{"compound": "Ni5Cu2NaBO10", "space_group": "Pnma", "method": "ML-r²SCAN", "mean sound speed [km/s]": 4.21}
{"compound": "Bi2Sn6Sr", "space_group": "C2/m", "method": "ML-r2SCAN+rVV10", "mean sound speed [km/s]": 1.71}